Estimated by a model fitted to DFT

Q: What does ML-r2SCAN+rVV10 give for hexagonal HfB₂(112̄0) with a tetragonal TiSb₂(101) overlayer?
A: The interfacial work of separation is 2.5 J/m².